Estimates for ideal, clean interfaces

ML-r²SCAN+rVV10 predicts that rhombohedral Pt2Te3(0001) deposited on cubic Rb2S(111) (remark: this method failed a lab check: work of separation) has an ideal work of separation (W_sep) of 0.3 J/m2. ML-r²SCAN+rVV10 predicts that Pmmn Cu3Ge(001) on P63/mmc Hf(10-10) has an ideal work of separation (W_sep) of 3.6 J/m2.